orthorhombic Y₃Hf₂Ge₂Sb(001) surface in Cmcm by ML-r2SCAN => work function 3.22 eV